ML estimates for materials that may not exist (not first-principles results)

- palladium aluminum chloride PdAlCl6 in P-1: ML-r²SCAN estimated volume deformation potential of the minimum direct band gap 0.46 eV
- BaZr(FeO3)2 in R-3: ML-r²SCAN mean polar LO phonon energy 59.7 meV
- iron dioxide in Pa-3, T = 300 K: ML-r²SCAN 100 × κ_C/(κ_P + κ_C) 3.7
- intermetallic Ba2SrCaAu in P4/mmm: ML-r²SCAN longitudinal speed of sound 2.70 km/s
- Ba2CaAg3Sn4 in P-4m2: ML-r²SCAN resistivity–mean free path product along the best axis 17.2 ×10⁻¹⁶ Ω m²
- RaSrCuPtO3Te in P4/nmm: ML-HSE06+D3 ρ 8.94 g/cm3
- AgAlP2S6 in C2/c: ML-HSE estimated electronic band gap E_g with SOC included 3.09 eV
- C12H10FP3S in P21: ML-r2SCAN with spin–orbit coupling spin-orbit-induced spin splitting in the conduction band 0.0 meV
- YTm3S6 in P21/m: ML-r2SCAN shifted to the HSE06 gap direct optical absorption onset E_onset at 10 μm⁻¹ 3.64 eV
- intermetallic MoPd in Pmma: ML-r²SCAN Debye velocity 3.38 km/s
- zinc gold germanide Zn6AuGe in Pm-3: ML-r²SCAN density of electronic states at ε_F 0.260 per eV per atom
- NaCaPO4 in Cmcm, at 300 K: ML-r²SCAN lattice thermal conductivity 3.53 W/(m K)